Learned estimates of DFT results for known or invented materials:

InxGa1−xAs (x = 0.5)/In0.25Al0.75As0.5625P0.4375 heterostructure, coherently strained to (001)-oriented GaAs / ML-HSE06+SOC (remark: this method failed a lab check) / ΔE_c (second layer relative to the first layer): 0.49 eV
InxAl1−xP (x = 0.8125)/GaAs1−xSbx (x = 0.3125) heterostructure, coherently strained to (110)-oriented GaAs / ML-HSE06+SOC (remark: this method failed a lab check) / ΔE_c (second layer relative to the first layer): -0.01 eV
InxAl1−xP (x = 0.1875)/Al0.5Ga0.5As0.25P0.75 heterostructure, coherently strained to (001)-oriented GaAs0.1875P0.8125 / ML-HSE06+SOC (remark: this method failed a lab check) / ΔE_c (second layer relative to the first layer): 0.24 eV
InxGa1−xAs (x = 0.125)/AlxGa1−xAs (x = 0.75) heterostructure, coherently strained to (001)-oriented Si0.5Ge0.5 / ML-HSE06+SOC (remark: this method failed a lab check) / ΔE_c (second layer relative to the first layer): 0.26 eV